formula	symmetry	method	result
Li7Ca2Sb4P4Au7	#65	ML-DFT-r2SCAN	D(EF) 0.180 per eV per atom
CoSb6	Cmcm	ML-DFT-r2SCAN	absorptive part of the interband relative permittivity at 0.75 eV 48.5
KAtBr2	#166	ML-r²SCAN+rVV10	in-plane electron effective mass m*ab 1.98 m₀
Mo2W4S3	#129	ML-DFT-r2SCAN	vibrational free energy at 298 K -2 meV atom⁻¹
Sc2NiAuC	#123	ML-DFT-r2SCAN	absorptive part of the interband relative permittivity at 5 eV 7.31
RbSc3NiB4O12	P21/c	ML-DFT-r2SCAN	largest phonon band gap 159 cm-1
MnAlTe2	#59	ML-r²SCAN+rVV10	magnetic polarization J 0.000 T
Na2O	P-3m1	ML-r²SCAN+rVV10	total magnetic moment per atom 0.000 μ_B/atom
Mg5BeCl12	#194	ML-r²SCAN+rVV10	m*_DOS (electrons) 0.48 m₀
Sn3S4	#65	ML-DFT-r2SCAN	elastic constant C11 87 GPa
BaCu5GaN2	#123	ML-DFT-r2SCAN	CIE 1976 lightness 66.0
PdInCrO6	#102	ML-DFT-r2SCAN	d ln M/d ln V 1.37